Ga3Ni6Sn3Au (P21); ML-DFT (r2SCAN); predicted band gap: 0.0 eV
Sc in the Al matrix (T = 750 K); ML-DFT (r2SCAN); free energy of segregation to grain boundaries: -0.4 eV